Approximate values: calculated results with some random noise added.

For hexagonal lanthanum(0001) grown on chrome carbide (001), approximate r2SCAN+rVV10 gives the work of separation as about 2.7 J/m².
The table lists the approximate HSE06 + spin-orbit coupling electron barrier from the first layer into the second for GaAs/AlAs on GaAs0.875P0.125(001) as about -0.01 eV.
Modelling Al on Ga's site next to interstitial N in wurtzite GaN (P63mc) with approximate HSE, one finds that the binding energy (positive if they attract) (Al_Ga(0) + N_i(+1) → Al_Ga–N_i(+1)) is -0.3 eV.
Based on approximate r²SCAN, the segregation energy (from the interior of Si0.75Ge0.25) for Cl as an interstitial at the interface of Si0.75Ge0.25 on Si(110) (1.19×10¹⁴ per cm²) (remark: the alloy is an ordered stand-in) is estimated at about -0.03 eV.
Modelling Au migration by the vacancy mechanism in Ag (Fm-3m, fcc, on Ag's site, paired with a vacancy of Ag) with approximate r²SCAN, one finds that the vacancy formation energy is about 1.12 eV.
Entry for a Σ13(510) GB in W containing an interstitial Si impurity in cavity 3: approximate r²SCAN segregation energy per defect = about -0.41 eV.
The approximate r²SCAN value of the energy relative to the main interface site (in place of Si, in the interior of Si) for As in place of Si at the interface of GaP on Si(001) (1.69×10¹⁴ per cm²) is about 0.08 eV.
We report the approximate HSE transition level above valence band (+1/0) for Si(Hf)–Ti(Hf) in zircon-type HfSiO4 as about 0.6 eV.
We consider interstitial Na at the Si/Si0.75Ge0.25(001) interface (1.66×10¹⁴ per cm²) (remark: the alloy is an ordered stand-in), for which the approximate r²SCAN energy relative to the main interface site (as an interstitial, in the interface) is about 0.04 eV.
With approximate r²SCAN, the activation energy of diffusion for vacancy-assisted diffusion of substitutional molybdenum on niobium sites in bcc Nb (Im-3m, #229) is about 3.07 eV.
Checked the approximate r²SCAN segregation energy (from the interior of Si0.5Ge0.5) for the Si0.5Ge0.5/Si(001) heterojunction with In on an interfacial Ge or Si site (1.69×10¹⁴ per cm²) (remark: the alloy is an ordered stand-in) and got about 0.06 eV.
The entry for O (interstitial) at the boundary between the Si0.5Ge0.5 layer and the underlying Si(111) (1.95×10¹⁴ per cm²) (remark: the alloy is an ordered stand-in) records the approximate HSE segregation energy (from the interior of Si) as about -0.29 eV.
This section concerns C on O's site next to Si on Hf's site in HfO2 (Pca21), whose transition level above valence band (+1/-2) in approximate HSE is about 2.88 eV.
Going by approximate r2SCAN+rVV10 with HSE06 band edges, the conduction offset (film less substrate) for P3121 GeO2(10-10) on Cmc21 Mg2PN3(100) should be -0.53 eV.
